# Approximate values from a learned model for known or invented materials (not calculations)

Formula & Symmetry & Method & Result \\
\hline
orthorhombic RuCaSb$_{2}$Te$_{6}$ & Immm & ML-r²SCAN & plasma frequency 2.1 eV \\
orthorhombic Zr-Ni-Rh-Pt compound ZrNiRhPt & Pmmm & ML-r²SCAN & plasma frequency 4.1 eV \\
rhombohedral PaCs$_{2}$Te$_{3}$O$_{12}$ & R$\bar{3}$m & ML-r²SCAN & plasma frequency 2.0 eV \\
monoclinic La-Cu-Sn compound LaCuSn$_{2}$ & P2$_{1}$/m & ML-r²SCAN & plasma frequency 2.8 eV \\
orthorhombic Ca-Pt-Zn compound CaPtZn$_{3}$ & Cmcm & ML-r²SCAN & plasma frequency 5.0 eV \\
hexagonal AlHf$_{4}$C$_{2}$Se & P$\bar{6}$m2 & ML-r²SCAN & plasma frequency 3.5 eV \\
tetragonal Ca-Ag-Ga-Sn compound Ca$_{2}$AgGa$_{6}$Sn & P$\bar{4}$m2 & ML-r²SCAN & plasma frequency 4.6 eV \\
TiPd5Ge & Pm & ML-r²SCAN & plasma frequency 2.5 eV \\
monoclinic Ca-Ni-Zn compound Ca$_{4}$NiZn & C2/c & ML-r²SCAN & plasma frequency 2.8 eV \\
tetragonal Pt$_{12}$Pd$_{3}$Ir$_{2}$Sn$_{10}$La$_{4}$Sr$_{6}$ & P4/nmm & ML-r²SCAN & plasma frequency 3.1 eV \\
AgZn6Ga2 & Immm & ML-r²SCAN & plasma frequency 6.9 eV \\
La3IrIn3Sn2 & P-62m & ML-r²SCAN & plasma frequency 2.4 eV \\
monoclinic Mg$_{4}$Zr$_{3}$Ti$_{2}$N$_{9}$ (magnesium zirconium titanium nitride) & C2/m & ML-r2SCAN, from the Fermi surface & mean free-carrier plasma frequency ω$_{pl}$ 3.1 eV \\
Mg3InSn & P21/m & ML-r²SCAN & plasma frequency 5.8 eV \\
hexagonal Zr-Tl compound Zr$_{5}$Tl$_{3}$ & P6$_{3}$/mcm & ML-r²SCAN & plasma frequency 2.1 eV \\
AlTiN2 & R3m & ML-r2SCAN+rVV10 & plasma frequency 3.8 eV \\
W2PtSn & P4/mmm & ML-r²SCAN & plasma frequency 5.0 eV \\
orthorhombic Y-In-Sn compound Y$_{3}$In$_{4}$Sn$_{4}$ & Fmm2 & ML-r²SCAN & plasma frequency 4.1 eV \\
Ti2ZrIn3 & P4/mmm & ML-r²SCAN & plasma frequency 3.6 eV \\
orthorhombic Mo$_{3}$IrB$_{4}$ (molybdenum iridium boride) & Pmmm & ML-r²SCAN & plasma frequency 5.0 eV \\
YMn₃Ni₂ intermetallic & Cmmm, No. 65 & ML-r²SCAN & plasma frequency 3.0 eV \\
tetragonal YMg$_{2}$ZrSi$_{4}$Pd$_{10}$ & P4/mmm & ML-r²SCAN & plasma frequency 3.9 eV \\
trigonal Rh$_{3}$Ru$_{5}$Sn$_{4}$Nb$_{3}$Sc$_{8}$ & P3m1 & ML-r²SCAN & plasma frequency 1.2 eV \\
orthorhombic La-Au-Pt-Sn compound La$_{3}$AuPt$_{3}$Sn$_{2}$ & Immm & ML-r²SCAN & plasma frequency 3.2 eV \\
orthorhombic Ta-Pd compound Ta$_{2}$Pd$_{3}$ & Fdd2 & ML-r²SCAN & plasma frequency 3.0 eV \\
Sc5TiIr6 & Immm & ML-r²SCAN & plasma frequency 4.4 eV \\
rhombohedral Ti-Ta compound TiTa$_{6}$ & R$\bar{3}$m & ML-r2SCAN, from the Fermi surface & mean free-carrier plasma frequency ω$_{pl}$ 5.5 eV \\
monoclinic Gd$_{2}$Mo$_{2}$C$_{3}$ (gadolinium molybdenum carbide) & C2/m & ML-r²SCAN & plasma frequency 2.6 eV \\
orthorhombic Zr-Zn-In-Cu compound Zr$_{3}$Zn$_{9}$InCu$_{2}$ & Pmmn & ML-r²SCAN & plasma frequency 3.3 eV \\
Pu2Co2Ag & P4/mbm & ML-r²SCAN & plasma frequency 2.3 eV \\
Sc3Bi2Ge & P-3m1 & ML-r2SCAN+rVV10 & plasma frequency 3.4 eV \\
rhombohedral Ta$_{5}$B$_{12}$ (tantalum boride) & R$\bar{3}$m & ML-r²SCAN & plasma frequency 5.3 eV \\